A fitted model's guesses for real and hypothetical materials (not calculations).

According to ML-r2SCAN+rVV10 with HSE06 band edges, 1L MoSi2N4 in contact with platinum(100) (remark: this method failed a lab check) has an n-SBH of 1.31 eV.
According to ML-r2SCAN+rVV10 with HSE06 band edges, 1L h-BN in contact with PtTe (remark: this method failed a lab check) has an n-SBH of 3.58 eV.
At the ML-r2SCAN+rVV10 with HSE06 band edges level, 1L platinum diselenide in contact with titanium nitride (100) (remark: this method failed a lab check) shows an n-SBH of 0.49 eV.
According to ML-r2SCAN+rVV10 with HSE06 band edges, 1L gallium(II) sulfide in contact with lead(110) (remark: this method failed a lab check) has an n-SBH of 0.42 eV.
According to ML-r2SCAN+rVV10 with HSE06 band edges, 1L hafnium diselenide in contact with titanium ditelluride (remark: this method failed a lab check) has an n-SBH of 0.31 eV.
According to ML-r2SCAN+rVV10 with HSE06 band edges, 1L tin disulfide in contact with chromium(110) (remark: this method failed a lab check) has an n-SBH of 0.99 eV.
According to ML-r2SCAN+rVV10 with HSE06 band edges, 1L phosphorene in contact with zirconium nitride (100) (remark: this method failed a lab check) has an n-SBH of 0.12 eV.
At the ML-r2SCAN+rVV10 with HSE06 band edges level, 1L germanium monosulfide in contact with iridium oxide (110) (remark: this method failed a lab check) shows an n-SBH of 1.40 eV.
According to ML-r2SCAN+rVV10 with HSE06 band edges, 1L germanium selenide in contact with arsenic(01-12) (remark: this method failed a lab check) has an n-SBH of 1.17 eV.
At the ML-r2SCAN+rVV10 with HSE06 band edges level, 1L molybdenum ditelluride in contact with antimony(01-12) (remark: this method failed a lab check) shows an n-SBH of 0.53 eV.
At the ML-r2SCAN+rVV10 with HSE06 band edges level, 1L bismuth oxybromide in contact with Ti2CCl2 (remark: this method failed a lab check) shows an n-SBH of -0.09 eV.
According to ML-r2SCAN+rVV10 with HSE06 band edges, 1L germanium monosulfide in contact with nickel disilicide (111) (remark: this method failed a lab check) has an n-SBH of 1.12 eV.
According to ML-r2SCAN+rVV10 with HSE06 band edges, 1L tin selenide in contact with zirconium nitride (100) (remark: this method failed a lab check) has an n-SBH of 0.18 eV.
At the ML-r2SCAN+rVV10 with HSE06 band edges level, monolayer GaSe on Nb(110) (remark: this method failed a lab check) shows an n-SBH of 1.47 eV.
At the ML-r2SCAN+rVV10 with HSE06 band edges level, 1L tin monoxide in contact with rhodium(111) (remark: this method failed a lab check) shows an n-SBH of 1.81 eV.
At the ML-r2SCAN+rVV10 with HSE06 band edges level, 1L molybdenum disulfide in contact with Ta2Se (remark: this method failed a lab check) shows an n-SBH of 0.15 eV.
According to ML-r2SCAN+rVV10 with HSE06 band edges, 1L phosphorene in contact with zirconium silicon selenide (remark: this method failed a lab check) has an n-SBH of 0.95 eV.
At the ML-r2SCAN+rVV10 with HSE06 band edges level, 1L phosphorene in contact with tin(100) (remark: this method failed a lab check) shows an n-SBH of 0.45 eV.
At the ML-r2SCAN+rVV10 with HSE06 band edges level, monolayer Bi2Te3 on TiN(100) (remark: this method failed a lab check) shows an n-SBH of -0.89 eV.
According to ML-r2SCAN+rVV10 with HSE06 band edges, 1L zirconium diselenide in contact with rhodium ditelluride (remark: this method failed a lab check) has an n-SBH of 0.27 eV.
According to ML-r2SCAN+rVV10 with HSE06 band edges, 1L platinum ditelluride in contact with indium(101) (remark: this method failed a lab check) has an n-SBH of 0.60 eV.
At the ML-r2SCAN+rVV10 with HSE06 band edges level, 1L palladium diselenide in contact with copper(111) (remark: this method failed a lab check) shows an n-SBH of 0.91 eV.
According to ML-r2SCAN+rVV10 with HSE06 band edges, 1L germanium selenide in contact with copper(100) (remark: this method failed a lab check) has an n-SBH of 0.81 eV.
According to ML-r2SCAN+rVV10 with HSE06 band edges, 1L germanium monosulfide in contact with magnesium(10-10) (remark: this method failed a lab check) has an n-SBH of 0.61 eV.